Rough figures, taken from calculations and perturbed at random.

Going by approximate DFT-HSE06, the E_bind (neutral defects, energy cost of separating the pair) for a defect pair of Ca at the Zr position and Ti at the Zr position in monoclinic zirconia (remark: the host may rearrange around Ca_Zr–Ti_Zr(0); the host may rearrange around Ca_Zr(0)) should be 0.63 eV.
Method: approximate DFT-HSE06; property: E_bind (neutral defects, energy cost of separating the pair); structure: a defect pair of Al at the Ga position and Mg at the Ga position in gallium nitride (GaN); value: about 0.00 eV.
The short answer is that the approximate DFT-HSE06 E_bind (neutral defects, energy cost of separating the pair) for F on O's site next to Fe on Ga's site in β-Ga2O3 (C2/m) is 1.27 eV.
The entry for Lu on Hf's site next to W on Hf's site in monoclinic HfO2 (P21/c) records the approximate DFT-HSE06 E_bind (neutral defects, energy cost of separating the pair) as about 3.2 eV.
Using approximate DFT-HSE06, we find that the E_bind (neutral defects, energy cost of separating the pair) for C on Si's site next to P on Si's site in 3C-SiC (F-43m) is about 0.24 eV.
When the P–vacancy pair (E center) in silicon (Si) is treated with approximate DFT-HSE06, the E_bind (neutral defects, energy cost of separating the pair) is 1.57 eV.
Property: E_bind (neutral defects, energy cost of separating the pair); system: Na on Sn's site next to a vacancy of O in α-SnO (P4/nmm); approximate DFT-HSE06 value: 1.16 eV.
